Machine-learning estimates, not calculations

Formula	Theory	Work of separation W<sub>sep</sub> [J m⁻²]
Fm-3m YB12(100) on Fd-3m LaRu2(110)	ML-estimated r²SCAN+rVV10	4.39